Surrogate-model predictions

{"compound": "2H-AlN", "system": "H_i-N_i complex", "method": "ML-HSE06", "pair binding energy for a Fermi level at the valence band's top [eV]": -0.83}
{"compound": "polar orthorhombic HfO2", "system": "C_O substitution next to a Li_i interstitial", "method": "ML-predicted HSE06", "neutral-state association energy [eV]": 3.16}
{"compound": "monoclinic ZrO2", "system": "In atom occupying a Zr site beside C replacing a Zr atom", "method": "ML-predicted HSE06", "fixed-charge binding energy for C_Zr(0) + In_Zr(-1) → C_Zr–In_Zr(-1) [eV]": 0.4}
{"compound": "cubic BN", "system": "Cd on B's site next to Zn on B's site", "method": "estimated HSE06", "Fermi-level-dependent binding energy at the valence band's top [eV]": 0.45}